Values estimated by a neural network for materials that may not exist (not first-principles results).

Sc2Ni6C [Fm-3m] | ML-r2SCAN | phonon-limited resistivity at 300 K 38 μΩ cm
C4H18B12 [R-3m] | ML-r2SCAN+rVV10 | bulk modulus 10 GPa
NbMoB2 [Amm2] | ML-r2SCAN | estimated band gap 0.0 eV
Fr5PuO6 [C2/m] | ML-r2SCAN+rVV10 | mean electron mass 18 m_e
amorphous Si44Mg29In27 oxide | ML-r2SCAN+rVV10 (remark: a learned potential made the glass) | formation energy -2.6 eV/atom
a-P0.85Al0.09Sc0.06O2.35 | ML-r2SCAN (remark: a learned potential made the glass) | estimated gap with tail states 4.5 eV
LuIr gate electrode on HfO2 | ML-r2SCAN (remark: a learned potential made the glass) | unrelaxed work of separation 3.5 J/m²
W(110) on LaAlO3(10−14) (rhombohedral perovskite type) | ML-r2SCAN+rVV10 with HSE06 band edges | electron barrier 1.4 eV